Wherever a method is named below, the value is a machine-learned estimate of what it would give, not a calculation or measurement. Some random noise has been added.

With surrogate r2SCAN+rVV10, the impurity-modified work of separation for a film of W(110) on Si-ended FeSi-type CoSi(111) with 13.1 atoms of C per square nanometre at the interface (remark: this method has passed no lab check, and failed one on pairs that react) is 2.78 J/m2.
In this work, the film-substrate work of separation (including relaxation, with the impurity remaining on the surface where it is more stable) for Sb(0001) on AlN(11-20) (wurtzite structure) with Cl at 1.14 monolayer coverage between them (remark: this method failed its lab check) at the surrogate r2SCAN+rVV10 level is about 0.5 J/m².
The surrogate HSE06 functional places the pairwise binding energy for the Cr interstitial and the Ru_Ge substitutional defect in adjacent positions in the SiGe, ordered as zinc blende (the real alloy is random) lattice (remark: all defects neutral) at 1.67 eV.
Turning to a vacancy decorated with one Al and three Mg on adjacent substitutional sites in silicon (remark: all defects neutral), the surrogate HSE06 cumulative binding energy amounts to 5.61 eV.
In the surrogate r2SCAN description of Re(0001) on MoO2(010) (tugarinovite structure) with 6.2 atoms of O per square nanometre where the two meet (remark: not checked against measurements), the film-substrate work of separation (including relaxation, with the impurity remaining on the surface where it is more stable) is 1.16 J/m2.
Based on surrogate r2SCAN, the energy of segregation (dopant at the optimal interface site minus dopant in the semiconductor) for a single Ag interstitial where amorphous La2O3 meets Ge(001) (remark: an idealized interface; a learned potential made the glass) is estimated at about -1.5 eV.
If surrogate HSE06 is used for one Li atom in an interstitial position captured by the C monovacancy in 3C-SiC, the resulting binding energy (neutral pair relative to its separate neutral parts, positive if bound) is about 1.91 eV.
